Calculated results with some random noise added

- HfO2 in P21/c, Fe on interstitial sites in the 0 charge state, monoclinic, unpaired electrons: 2: approximate r2SCAN migration energy (within the (1 0 0) plane) 2.1 eV
- bulk 2H-MoS2, interstitial O [0]: approximate HSE06 diffusion barrier (within the (0 0 1) plane) 2 eV
- ZrO2, F interstitial [-1], tetragonal: approximate r2SCAN (remark: With this defect the whole of the smaller supercell can distort from the tetragonal structure, and fall in r2SCAN by 0.4 eV) rate-limiting migration barrier (in all three dimensions) 1.82 eV
- Si, interstitial He atoms with charge 0, diamond-cubic: approximate r2SCAN activation energy for migration (in all three dimensions) 0.24 eV
- SiO2, interstitial S, q = 0, α-quartz: approximate r2SCAN diffusion barrier (along [0 0 1]) 1.16 eV
- SiC in P63mc, F_i^-1, 4H: approximate r2SCAN diffusion barrier (within the (0 0 1) plane) 2.07 eV
- Y3Al5O12 in Ia-3d, Na migration by the interstitial mechanism, garnet, charge +1: approximate r2SCAN migration barrier (along [1 -1 1]) 0.69 eV
- hexagonal La2O3, +5 state of Sb(i): approximate r2SCAN migration barrier (within the (0 0 1) plane) 1.82 eV
- TaC in Fm-3m, Mo hopping via vacancies, rock-salt, on Ta's site, paired with a vacancy of Ta: approximate r2SCAN (remark: The lowest form has the vacancy as far from the guest as the definition allows, so they may repel, and be kept together only by the definition) migration barrier (in all three dimensions) 4.92 eV
- ZnTe in F-43m, -1 state of Te-site P with an adjacent Te vacancy, zinc-blende: approximate r2SCAN migration enthalpy (in all three dimensions) 2.71 eV
- In2O3 in Ia-3, Ti migration by the vacancy mechanism, bixbyite, on In's site, paired with a vacancy of In, charge -2: approximate HSE06 (remark: The lowest form's or the saddle's largest moves, in the smaller cell and then in HSE06, add up to over 0.8 Å, so HSE06's value is less sure) migration enthalpy (in all three dimensions) 2.6 eV
- WS2, As(i) [+1], bulk 2H, unpaired electrons: 2: approximate r2SCAN (remark: r2SCAN's barrier changed by -0.22 eV from the smaller supercell to the larger, so it may not be converged in the cell's size) kinetic barrier to long-range diffusion (within the (0 0 1) plane) 0.51 eV
- bcc Mo, vacancy-assisted Ge on Mo sites (with V_Mo): approximate r2SCAN rate-limiting migration barrier (in all three dimensions) 1.37 eV
- fcc Pt, vacancy-mediated Ag_Pt (V_Pt partner): approximate r2SCAN energy barrier for diffusion (excluding formation) (in all three dimensions) 0.6 eV
- HfSiO4, interstitial Au atoms with charge -1, zircon-type: approximate r2SCAN energy barrier for diffusion (excluding formation) (along [0 0 1]) 0.32 eV
- BN in F-43m, Sc migration by the vacancy mechanism, zinc-blende, on B's site, paired with a vacancy of B, charge -3: approximate r2SCAN migration barrier (in all three dimensions) 4.72 eV
- ZnSe in F-43m, -2 state of vacancy-assisted Cd on Zn sites (with V_Zn), zinc-blende: approximate r2SCAN kinetic barrier to long-range diffusion (in all three dimensions) 0.92 eV
- Al2O3 in C2/m, Ge_Al-V_Al pair [-2], θ-phase: approximate r2SCAN diffusion barrier (along [0 1 0]) 3.62 eV
- GaP in F-43m, diffusing Al interstitials with charge +3, zinc-blende: approximate r2SCAN energy barrier for diffusion (excluding formation) (in all three dimensions) 0.89 eV
- GaAs, Br on interstitial sites in the -1 charge state, zinc-blende: approximate r2SCAN migration barrier (in all three dimensions) 1 eV
- InGaAs2, Sb on As moving with a neighbouring V_As carrying total charge +1, ordered zinc-blende: approximate r2SCAN activation energy for migration (in all three dimensions) 2.55 eV
- GeO2 in P42/mnm, In in interstitial configuration carrying total charge +3, rutile: approximate HSE06 (remark: In r2SCAN a form with the displaced host atom further from the guest, or the host further rearranged, lies up to 0.5 eV below the lowest compact form) diffusion barrier (along [0 0 1]) 0.41 eV
- AlN in P63mc, mobile interstitial Ta, q = +2, wurtzite, unpaired electrons: 1: approximate r2SCAN activation energy for migration (within the (0 0 1) plane) 1.57 eV
- bcc Ta, N_i: approximate r2SCAN migration enthalpy (in all three dimensions) 1.97 eV